These calculated values have been blurred a little, so none is exact

monoclinic HfO2, interstitially diffusing F, q = -1 by approximate r2SCAN => diffusion barrier (within the (1 0 0) plane) 1.31 eV